# A fitted model's guesses (not simulated directly)

At the ML-r2SCAN+rVV10 level, a (211) slab of barium niobium oxide Ba$_{4}$Nb$_{6}$O$_{19}$ (space group I23) shows a surface energy of 1.07 J/m2.